Estimates for ideal, clean interfaces

At the surrogate r2SCAN+rVV10 level, TaSi2 (10-11) [P6422]/ZnF2 (100) [P42/mnm] (remark: this method failed a lab check: work of separation) shows an ideal work of separation (W_sep) of 1.25 J/m².